Surrogate-model predictions

* NbSi2(10-10) with a NbP(001) overlayer: estimated r2SCAN+rVV10 separation work 4.26 J/m²
* Sr3BiN(110) with an InGaSb2(100) [zincblende (110)] overlayer: estimated r2SCAN+rVV10 separation work 0.84 J/m²
* PdCu3(110) with a Zr2Se(100) overlayer: estimated r2SCAN+rVV10 separation work 2.4 J/m²
* Al5C3N(0001) with a CuS(0001) overlayer: estimated r2SCAN+rVV10 (remark: this method failed a lab check: work of separation) separation work 1.05 J/m²
* I4/mmm SrGa4(112) on Pm-3m TlCl(100): estimated r2SCAN+rVV10 (remark: this method failed a lab check: work of separation) separation work 0.36 J/m²
* Si(100) with an YbIn(110) overlayer: estimated r2SCAN+rVV10 (remark: this method failed a lab check: work of separation) separation work 2.07 J/m²
* Cmcm CrB(111) on Fm-3m Pd(111): estimated r2SCAN+rVV10 separation work 4.08 J/m²
* Os(0001) deposited on polar orthorhombic hafnia-structured ZrO2(210): estimated r2SCAN+rVV10 (remark: this method failed a lab check: a work of adhesion's change between two substrates) ideal work of separation (W_sep) 1.93 J/m²
* MgCl2(0001) with a NbP(101) overlayer: estimated r2SCAN+rVV10 (remark: this method failed a lab check: work of separation) separation work 0.24 J/m²
* LaSF(001) with a SrO(100) overlayer: estimated r2SCAN+rVV10 separation work 0.43 J/m²
* Fm-3m InTe(111) on P63/mmc Tc(10-10): estimated r2SCAN+rVV10 separation work 2.21 J/m²
* WC(11-20) with a Ta(110) overlayer: estimated r2SCAN+rVV10 separation work 5.33 J/m²
* TiTc(110) with a Nb3Se4(10-10) overlayer: estimated r2SCAN+rVV10 separation work 2 J/m²
* LaP(100) with a RuO2(110) overlayer: estimated r2SCAN+rVV10 (remark: this method failed a lab check: work of separation) separation work 1.93 J/m²
* P-3m1 SnS2(0001) on F-43m BP(111)B: estimated r2SCAN+rVV10 separation work 0.66 J/m²
* P63mc Ru7B3(10-10) on P63/mmc La(0001): estimated r2SCAN+rVV10 separation work 3.99 J/m²